ML estimates (not first-principles results)

- La6GaTe5 (space group C2/m): ML-r2SCAN+rVV10 longitudinal acoustic velocity 3.89 km s⁻¹
- Al2RuO5 (space group Cmcm, no. 63): ML-DFT-r2SCAN longitudinal acoustic velocity 8.58 km s⁻¹
- Sr2PdCu3Sn4 (space group P-4m2): ML-DFT-r2SCAN longitudinal acoustic velocity 3.79 km s⁻¹
- Zr6As2S (space group C2/m, no. 12): ML-DFT-r2SCAN longitudinal acoustic velocity 5.57 km s⁻¹
- TaNi2Te2S (space group P21/m, no. 11): ML-r2SCAN+rVV10 longitudinal acoustic velocity 2.86 km s⁻¹
- Li2CaUSe4 (space group P2/m): ML-r2SCAN+rVV10 longitudinal acoustic velocity 3.81 km s⁻¹
- K2Ba3Gd6Bi6 (space group I4/mmm, no. 139): ML-r2SCAN+rVV10 longitudinal acoustic velocity 2.77 km s⁻¹
- Ag2Ga2Se3S (space group C2, no. 5): ML-r2SCAN+rVV10 longitudinal acoustic velocity 3.88 km s⁻¹
- ScTaCu2Ga4 (space group P4mm): ML-DFT-r2SCAN longitudinal acoustic velocity 4.98 km s⁻¹
- antimony sulphoiodide (SbSI) (space group P21212, no. 18): ML-r2SCAN+rVV10 longitudinal acoustic velocity 2.51 km s⁻¹
- As3Te2N (space group P-3m1): ML-r2SCAN+rVV10 longitudinal acoustic velocity 3.58 km s⁻¹
- Hf2TiPd2Cu2As4 (space group Pm, no. 6): ML-DFT-r2SCAN longitudinal acoustic velocity 4.60 km s⁻¹